Rough figures, taken from calculations and perturbed at random.

Question: For the N–Sr complex (NO–SrLa) in hexagonal La2O3 (P-3m1) (remark: the host may rearrange around N_O–Sr_La(+4); N_O–Sr_La(+4) may not be converged), what is the transition level below conduction band (+4/+3) in approximate HSE06? Answer: 4.00 eV.
In approximate HSE06, the transition level below conduction band (0/-2) associated with the Y–H complex (Y_Hf–H_i) in HfZrO4 (Pc, ordered alloy structure) is about 1.53 eV.
The approximate HSE06 prediction for the transition level below conduction band (+4/+3) of the N–Y complex (NO–YLa) in hexagonal La2O3 (remark: the host may rearrange around N_O–Y_La(+4); the host may rearrange around N_O–Y_La(+3)) is 4.19 eV.
Checked the approximate HSE06 transition level below conduction band (0/-1) for N on C's site next to a vacancy of C in 3C-SiC (F-43m) and got 0.68 eV.
Going by approximate HSE06, the transition level below conduction band (-2/-4) for the Mg–Si complex (MgHf–SiHf) in HfZrO4 (Pc, ordered alloy structure) (remark: some electrons of Mg_Hf–Si_Hf(-4) may be the host's own; Mg_Hf–Si_Hf(-4) may not be converged) should be about 0.8 eV.
